Estimates for ideal, clean interfaces

## cubic Cs2GeF6 (111) on rhombohedral YOF (0001)
ML-estimated r2SCAN+rVV10 results
work of separation (WoS): 0.26 J m⁻²

## rhombohedral RbHoO2 (0001) on cubic PbTiO3 (100)
ML-estimated r2SCAN+rVV10 results
work of separation (WoS): 0.42 J m⁻²

## tetragonal W2B (101) on hexagonal Re (10-10)
ML-estimated r2SCAN+rVV10 results
work of separation (WoS): 6.21 J m⁻²

## Au (001)/B-type pentoxide-structured Ta2O5 (111)
ML-estimated r2SCAN+rVV10 results
remark: this method failed a lab check: a work of adhesion's change between two substrates
interfacial cleavage energy: 0.57 J m⁻²

## Pd(111) on La2SiO5(−101) (X1 oxyorthosilicate structure)
ML-estimated r2SCAN+rVV10 results
remark: this method failed a lab check: a work of adhesion's change between two substrates
interfacial cleavage energy: 1.22 J m⁻²

## B2 PrMg (100) on CsCl-type PrHg (110)
ML-estimated r2SCAN+rVV10 results
work of separation (WoS): 1.9 J m⁻²

## orthorhombic BaSiN2 (010) on cubic LiBr (110)
ML-estimated r2SCAN+rVV10 results
work of separation (WoS): 0.37 J m⁻²

## orthorhombic Ru5Si3 (010) on fcc Pb (111)
ML-estimated r2SCAN+rVV10 results
work of separation (WoS): 2.08 J m⁻²

## tetragonal Ta5Ge3 (110) on cubic ScAl3 (111)
ML-estimated r2SCAN+rVV10 results
work of separation (WoS): 3.37 J m⁻²

## orthorhombic BaZnOS (001) on trigonal ZrSe2 (0001)
ML-estimated r2SCAN+rVV10 results
work of separation (WoS): 0.35 J m⁻²

## loellingite FeAs2 (010) on orthorhombic YCuS2 (001)
ML-estimated r2SCAN+rVV10 results
work of separation (WoS): 0.42 J m⁻²

## cubic BaNbO3 (100) on trigonal Ta2C (0001)
ML-estimated r2SCAN+rVV10 results
work of separation (WoS): 2.67 J m⁻²

## monoclinic MgWO4 (010) on cubic SrTe (100)
ML-estimated r2SCAN+rVV10 results
work of separation (WoS): 0.77 J m⁻²

## cubic PdCu3 (100) on tetragonal ZnGa2S4 (100)
ML-estimated r2SCAN+rVV10 results
remark: this method failed a lab check: work of separation
work of separation (WoS): 1.46 J m⁻²

## cubic ScPd3 (110) on orthorhombic Hf3AlN (010)
ML-estimated r2SCAN+rVV10 results
work of separation (WoS): 4.43 J m⁻²

## Pnnm NiSb2(010) on Pnma IrSi(011)
ML-estimated r2SCAN+rVV10 results
work of separation (WoS): 1.65 J m⁻²

## fcc Al (111) on tetragonal VNi3 (101)
ML-estimated r2SCAN+rVV10 results
work of separation (WoS): 4.28 J m⁻²

## orthorhombic TlI (010) on tetragonal BaTiO3 (210)
ML-estimated r2SCAN+rVV10 results
work of separation (WoS): 0.63 J m⁻²

## orthorhombic BaPbO3 (100) on SiO2 (100) (P41212)
ML-estimated r2SCAN+rVV10 results
work of separation (WoS): 2.82 J m⁻²

## I-4 Zr3Te(110) on Fm-3m KH(100)
ML-estimated r2SCAN+rVV10 results
remark: this method failed a lab check: work of separation
work of separation (WoS): 1.07 J m⁻²

## cubic TaN (100) on fcc Rh (100)
ML-estimated r2SCAN+rVV10 results
work of separation (WoS): 4.66 J m⁻²

## Cd(0001) on Ga-ended Ti2GaC(0001) (211 MAX structure)
ML-estimated r2SCAN+rVV10 results
remark: this method has passed no lab check, and failed one on pairs that react
interfacial cleavage energy: 1.46 J m⁻²

## hexagonal TiB2 (10-11) on orthorhombic Nb2B3 (111)
ML-estimated r2SCAN+rVV10 results
work of separation (WoS): 3.57 J m⁻²

## monoclinic Ta2Se3 (10-1) on cubic Ag2O (100)
ML-estimated r2SCAN+rVV10 results
remark: this method failed a lab check: work of separation
work of separation (WoS): 1.15 J m⁻²

## hexagonal SrPd5 (0001) on hexagonal MoTe2 (0001)
ML-estimated r2SCAN+rVV10 results
remark: this method failed a lab check: work of separation
work of separation (WoS): 1.58 J m⁻²

## P42/nmc HfO2(001) on I4/mmm SnF4(001)
ML-estimated r2SCAN+rVV10 results
work of separation (WoS): 0.39 J m⁻²

## cubic TbHg (100) on hexagonal BaAg5 (11-21)
ML-estimated r2SCAN+rVV10 results
work of separation (WoS): 2.19 J m⁻²

## hexagonal LiO (0001) on hexagonal ZnO (0001)A
ML-estimated r2SCAN+rVV10 results
work of separation (WoS): 1.75 J m⁻²

## cubic CoSi2 (110) on cubic HfN (100)
ML-estimated r2SCAN+rVV10 results
work of separation (WoS): 2.65 J m⁻²

## monoclinic Co2Al9 (001) on SiC (110) (F-43m)
ML-estimated r2SCAN+rVV10 results
remark: this method failed a lab check: work of separation
work of separation (WoS): 3.26 J m⁻²

## tetragonal Nb5Ge3 (101) on orthorhombic Hf3AlN (001)
ML-estimated r2SCAN+rVV10 results
work of separation (WoS): 3.9 J m⁻²

## rhombohedral Sb (0001) on CsCl-type TlCl (100)
ML-estimated r2SCAN+rVV10 results
remark: this method failed a lab check: work of separation
work of separation (WoS): 0.25 J m⁻²